compound & space group & case & functional & remark & acceptor ionization energy (-/0) [eV] \\
\hline
ordered Ga0.5Al0.5P & I-42d & Mg-on-Ga substitution (Mg_Ga) & ML-r2SCAN with HSE06 band edges & further charges may be stable & 0.06 \\
ordered Cd0.25Zn0.75Te & P-43m & N-on-Te substitution (N_Te) & ML-HSE & further charges may be stable & 0.09 \\
Ga3In5Mg5Sb2Te10Se10 & P-1 & N-on-In substitution (N_In) & ML-HSE & further charges may be stable & 1.05 \\
P & P-1 & C on P's site & ML-r2SCAN+rVV10 with HSE06 band edges & further charges may be stable & 1.03 \\
Ga2Ca3P4 & C2/c & Cr-on-Ga substitution (Cr_Ga) & ML-HSE & further charges may be stable & 0.49 \\
TaRuO5 & Cc & Ta vacancy (V_Ta) & ML-r2SCAN with HSE06 band edges & further charges may be stable & 0.90 \\
moly disulfide (MoS2) & P63/mmc & vanadium-on-Mo substitution & ML-r2SCAN+rVV10 with HSE06 band edges & further charges may be stable & 0.12 \\
MgZnSe2 & I-42d & Se vacancy & ML-DD-RSH-CAM & further charges may be stable & 3.58 \\
ordered Sc0.5Al0.5N & Pmc21 & Mg-on-Sc substitution (Mg_Sc) & ML-r2SCAN with HSE06 band edges & further charges may be stable & 0.65 \\
SnNa2TeSe2 & Imm2 & Te vacancy (V_Te) & ML-r2SCAN+rVV10 with HSE06 band edges & further charges may be stable & 1.67 \\
TiBi12O20 & I23 & Cr-on-Ti substitution (Cr_Ti) & ML-r2SCAN with HSE06 band edges & further charges may be stable & 2.84 \\
cadmium silicon diarsenide (CdSiAs2) & I-42d & C-on-As substitution (C_As) & ML-HSE & further charges may be stable & 0.01 \\
Pu2NpLi3S6 & C2/m & Np vacancy (V_Np) & ML-r2SCAN with HSE06 band edges & further charges may be stable & 0.38 \\
strontium tin oxide (SrSnO3) & Pnma & N-on-O substitution (N_O) & ML-HSE & further charges may be stable & 2.39 \\
Li3FeF6 & Pna21 & interstitial F & ML-HSE & further charges may be stable & 2.11 \\
AlInAg2Te4 & I-4 & Ag vacancy (V_Ag) & ML-HSE & further charges may be stable & 0.04 \\